Surrogate-model predictions for materials that may not exist (not calculations):

## K7O2Br3 (I4/mmm, No. 139)
ML-HSE06 results
predicted E_gap: 2.1 eV